Values estimated by a neural network for known or invented materials (not calculations)

Q: What does ML-r2SCAN+rVV10 give for RbSmS$_{2}$ [R$\bar{3}$m, no. 166] (at T = 300 K)?
A: The wavenumber below which vibrational modes carry 90% of the heat current is 113 cm-1.

Task: estimate the ML-r2SCAN meta-GGA result for ScVIr$_{2}$Bi$_{2}$ [Pmn2$_{1}$, no. 31] (at T = 300 K).
Answer: wavenumber below which vibrational modes carry 90% of the heat current 91 cm-1

Task: estimate the ML-r2SCAN meta-GGA result for KLiP2O6 [P21/c] (at 300 K).
Answer: wavenumber below which vibrational modes carry 90% of the heat current 422 cm-1

Q: What does ML-r2SCAN+rVV10 give for BaSr$_{5}$Te$_{6}$ [C2/m, no. 12] (at T = 300 K)?
A: The wavenumber below which vibrational modes carry 90% of the heat current is 86 cm-1.

Q: What does ML-r2SCAN+rVV10 give for MnIn$_{2}$I$_{8}$ [C2/m, no. 12] (at T = 300 K)?
A: The wavenumber below which vibrational modes carry 90% of the heat current is 57 cm-1.

Q: What does ML-r2SCAN+rVV10 give for Cs$_{2}$BeCrS$_{4}$ [Fddd, no. 70] (at T = 300 K)?
A: The wavenumber below which vibrational modes carry 90% of the heat current is 203 cm-1.

Task: estimate the ML-r2SCAN+rVV10 result for titanium nitride fluoride [Pmmn, no. 59] (at T = 300 K).
Answer: wavenumber below which vibrational modes carry 90% of the heat current 337 cm-1

Q: What does ML-r2SCAN meta-GGA give for lutetium orthotantalate [P2/c, no. 13] (at T = 300 K)?
A: The wavenumber below which vibrational modes carry 90% of the heat current is 341 cm-1.

Task: estimate the ML-r2SCAN+rVV10 result for MgCdGe$_{2}$P$_{4}$ [I$\bar{4}$, no. 82] (at T = 300 K).
Answer: wavenumber below which vibrational modes carry 90% of the heat current 103 cm-1

Q: What does ML-r2SCAN+rVV10 give for Y$_{4}$N$_{2}$S$_{3}$ [C2/m, no. 12] (at T = 300 K)?
A: The wavenumber below which vibrational modes carry 90% of the heat current is 160 cm-1.

Task: estimate the ML-r2SCAN+U result for ordered Mg$_{0.875}$Zn$_{0.125}$O [P4/mmm, no. 123] (at T = 300 K).
Answer: wavenumber below which vibrational modes carry 90% of the heat current 353 cm-1

Q: What does ML-r2SCAN meta-GGA give for Sr$_{3}$HoRhO$_{6}$ [R$\bar{3}$c, no. 167] (at T = 300 K)?
A: The wavenumber below which vibrational modes carry 90% of the heat current is 182 cm-1.

Task: estimate the ML-r2SCAN meta-GGA result for strontium bromate [P4$_{2}$/mmc, no. 131] (at T = 300 K).
Answer: wavenumber below which vibrational modes carry 90% of the heat current 145 cm-1

Task: estimate the ML-r2SCAN meta-GGA result for Ca$_{2}$Pt$_{3}$O$_{8}$ [C2/m, no. 12] (at T = 300 K).
Answer: wavenumber below which vibrational modes carry 90% of the heat current 145 cm-1

Task: estimate the ML-r2SCAN meta-GGA result for CuAlTeS [I212121] (at 300 K).
Answer: wavenumber below which vibrational modes carry 90% of the heat current 66 cm-1

Q: What does ML-r2SCAN meta-GGA give for U$_{6}$Ag$_{5}$Bi$_{5}$S$_{4}$O$_{40}$ [P$\bar{1}$, no. 2] (at T = 300 K)?
A: The wavenumber below which vibrational modes carry 90% of the heat current is 271 cm-1.

Task: estimate the ML-r2SCAN meta-GGA result for AgGaSeS [Cc, no. 9] (at T = 300 K).
Answer: wavenumber below which vibrational modes carry 90% of the heat current 135 cm-1

Q: What does ML-r2SCAN meta-GGA give for Hg$_{2}$CdSiSe$_{2}$S$_{2}$ [Fmm2, no. 42] (at T = 300 K)?
A: The wavenumber below which vibrational modes carry 90% of the heat current is 117 cm-1.

Q: What does ML-r2SCAN meta-GGA give for Mg$_{4}$SnSe$_{6}$ [Cc, no. 9] (at T = 300 K)?
A: The wavenumber below which vibrational modes carry 90% of the heat current is 75 cm-1.

Task: estimate the ML-r2SCAN meta-GGA result for Li2CdSiSe2S2 [C2] (at 300 K).
Answer: wavenumber below which vibrational modes carry 90% of the heat current 70 cm-1

Q: What does ML-r2SCAN meta-GGA give for wadeite-type K$_{2}$TiSi$_{3}$O$_{9}$ (at T = 300 K)?
A: The wavenumber below which vibrational modes carry 90% of the heat current is 435 cm-1.

Q: What does ML-r2SCAN meta-GGA give for lanthanum orthovanadate [I4$_{1}$/a, no. 88] (at T = 300 K)?
A: The wavenumber below which vibrational modes carry 90% of the heat current is 227 cm-1.

Task: estimate the ML-r2SCAN meta-GGA result for BaCdCuO3 [C2/m] (at 300 K).
Answer: wavenumber below which vibrational modes carry 90% of the heat current 179 cm-1

Task: estimate the ML-r2SCAN+rVV10 result for BaCaLa$_{2}$As$_{2}$S$_{2}$ [P6$_{3}$mc, no. 186] (at T = 300 K).
Answer: wavenumber below which vibrational modes carry 90% of the heat current 112 cm-1

Q: What does ML-r2SCAN+rVV10 give for BaYCsSe$_{3}$ [Cmcm, no. 63] (at T = 300 K)?
A: The wavenumber below which vibrational modes carry 90% of the heat current is 121 cm-1.

Task: estimate the ML-r2SCAN meta-GGA result for Rb$_{2}$SnSi$_{3}$S$_{9}$ [P6$_{3}$/m, no. 176] (at T = 300 K).
Answer: wavenumber below which vibrational modes carry 90% of the heat current 151 cm-1

Task: estimate the ML-r2SCAN+U result for LiCa2V3O10 [P21/m] (at 300 K).
Answer: wavenumber below which vibrational modes carry 90% of the heat current 248 cm-1

Task: estimate the ML-r2SCAN+rVV10 result for ordered SrBr$_{1.6}$Cl$_{0.4}$ [P4/n, no. 85] (at T = 300 K).
Answer: wavenumber below which vibrational modes carry 90% of the heat current 95 cm-1

Task: estimate the ML-r2SCAN meta-GGA result for LiNbTcBi [F$\bar{4}$3m, no. 216] (at T = 300 K).
Answer: wavenumber below which vibrational modes carry 90% of the heat current 138 cm-1

Task: estimate the ML-r2SCAN meta-GGA result for Li$_{3}$Sc(AsO$_{3}$)$_{2}$ [P2$_{1}$/c, no. 14] (at T = 300 K).
Answer: wavenumber below which vibrational modes carry 90% of the heat current 161 cm-1

Task: estimate the ML-r2SCAN meta-GGA result for RbTiO3 [C2/m] (at 300 K).
Answer: wavenumber below which vibrational modes carry 90% of the heat current 357 cm-1

Task: estimate the ML-r2SCAN meta-GGA result for LiSr$_{3}$Gd(PO$_{4}$)$_{3}$F [P$\bar{3}$, no. 147] (at T = 300 K).
Answer: wavenumber below which vibrational modes carry 90% of the heat current 144 cm-1